Predictions of a model fitted to DFT for possibly hypothetical materials

Al₄Ir₃Tc (No. 47) / ML-r²SCAN / solar-weighted absorptance of an optically thick sample: 46.2 %
HoPdSb2 (P4/nmm) / ML-r²SCAN / solar-weighted absorptance of an optically thick sample: 36.3 %
AsBi₄Sc₅ (No. 139) / ML-r2SCAN+rVV10 / solar-weighted absorptance of an optically thick sample: 54.3 %
AlPt₄Sr₆Zn₆ (No. 15) / ML-r²SCAN / solar-weighted absorptance of an optically thick sample: 39.1 %
HfTa6W5 (Immm) / ML-r²SCAN / solar-weighted absorptance of an optically thick sample: 36.1 %
Mg2Pd2Sn (C2/c) / ML-r²SCAN / solar-weighted absorptance of an optically thick sample: 35.1 %
CrV3S8 (P-6m2) / ML-r2SCAN+rVV10 / solar-weighted absorptance of an optically thick sample: 61.2 %
AsSe₂SnTi₄ (No. 187) / ML-r²SCAN / solar-weighted absorptance of an optically thick sample: 47.2 %
CoY₂Zn₂ (No. 12) / ML-r²SCAN / solar-weighted absorptance of an optically thick sample: 39.3 %
PrNGe (P63mc) / ML-r²SCAN / solar-weighted absorptance of an optically thick sample: 59.3 %
Ag₂GaGd₄Sc₂Te₅ (No. 12) / ML-r²SCAN / solar-weighted absorptance of an optically thick sample: 59.8 %
AsPdSr (No. 194) / ML-r²SCAN / solar-weighted absorptance of an optically thick sample: 50.1 %
Ba₂GeMg₃Pt₄ (No. 115) / ML-r²SCAN / solar-weighted absorptance of an optically thick sample: 40.5 %
Mg2Ti3Si2 (C2/m) / ML-r²SCAN / solar-weighted absorptance of an optically thick sample: 46.2 %
FeGa₄Ir₅Rh₂Sr₂ (No. 62) / ML-r²SCAN / solar-weighted absorptance of an optically thick sample: 42.3 %
Ba₇I₂O₁₅Ru₄ (No. 166) / ML-r²SCAN / solar-weighted absorptance of an optically thick sample: 80.8 %